Compound  Symmetry  System  Method  Defect formation energy [eV]
scandium sesquitelluride  Fddd  neutral Sc vacancy (VSc), Sc-rich  ML-r²SCAN+rVV10  5.07
Sr$_4$Cu  Pm$\bar{3}$m  neutral Sr vacancy (VSr), Sr-rich  ML-r²SCAN  1.02
FeMo$_3$S$_4$  P$\bar{1}$  neutral S vacancy (VS), S-rich  ML-r²SCAN  3.21
GaNb$_3$N$_6$  Cmc2$_1$  neutral N vacancy (VN), N-rich  ML-r²SCAN  1.31
YCrNi$_3$Se$_4$  P$\bar{4}$  neutral Y vacancy (VY), Y-rich  ML-r²SCAN+rVV10  4.42
Sr$_2$GdIrO$_6$  Cmm2  neutral O vacancy (VO), O-rich  ML-r²SCAN  3.49
KCuSrRuO$_6$  R3  neutral O vacancy (VO), O-rich  ML-r²SCAN  0.50
CdAlPSe  R3m  neutral Se vacancy, Se-rich  ML-r²SCAN+rVV10  2.52
Sm4Co17B3  P-6m2  neutral Sm vacancy, Sm-rich  ML-r²SCAN  2.76
Al$_5$InGaN$_7$  Pmc2$_1$  neutral Al vacancy (VAl), Al-rich  ML-r²SCAN  9.53
TaNi$_2$  Fddd  neutral Ni vacancy (VNi), Ni-rich  ML-r²SCAN  1.98
NaCuTiTeSe2  P21/m  neutral Na vacancy, Na-rich  ML-r²SCAN+rVV10  1.76